Learned estimates of DFT results for known or invented materials:

At the ML-r2SCAN level, Sr2Pr2Ta2Si3O16 (P-1) shows a single-crystal elastic constant C66 of 53.5 GPa.

At the ML-r2SCAN level, Sc3NbC4 (Cmmm) shows a single-crystal elastic constant C66 of 138.9 GPa.

According to ML-r2SCAN, BYFe2O6 (Pmc2_1) has a single-crystal elastic constant C66 of 85.1 GPa.

At the ML-r2SCAN+U level, Cu2IrO4 (Immm) shows a single-crystal elastic constant C66 of 39.8 GPa.